These calculated values have been blurred a little, so none is exact

Within approximate HSE06, a nearest-neighbor pair of an O vacancy and substitutional La on the Hf sublattice in monoclinic HfO2 (P21/c) is found to have a neutral-state association energy of 4.35 eV.